Estimates, from a fitted model

For each compound: ML-estimated Debye temperature θ_D [K]; ML-estimated formation enthalpy [eV/atom]; ML-estimated bulk modulus [GPa]
Ba3NiInO6 is 300 -2.36 103
Mn6Ag16Ge7 is 240 -0.01 90
Li(SiOs)2 (P4/mbm) is 370 -0.40 185
Hf5Pt3 is 190 -0.92 170
SrPdGa2 is 250 -0.69 61
GaCo5 is 420 -0.12 170
Mg3Fe2Ti6O18 (P6/mcc) is 640 -3.01 180
VPd8 is 300 -0.13 193
Zn2GeSb is 230 -0.04 54
Ga17Se15 is 210 -0.87 31.9
BaPPd is 240 -1.08 73
MnCuW2Cl2O6 is 260 -1.84 59
Fe2.2Ni0.8P is 410 -0.40 180
HfPt2Mg is 230 -0.99 168
Na3LaMn3Sc3O15 is 530 -2.69 117
HfPt12 is 240 -0.29 271
Hf2CoP8Os2 is 440 -0.74 179
In0.08Cr0.92Te1.6 is 190 -0.38 42.2
CaSiAs is 350 -0.75 56
SrCu2SnSe4 is 220 -0.82 42.8
ZrP0.65S1.35 is 350 -1.59 80
MoPd (Pmma) is 400 -0.08 240
Cs2Cd3Ge2S8 is 190 -0.90 24.8
Ba0.92Ni4Sb6.57Sn5.43 (Im-3) is 270 -0.33 86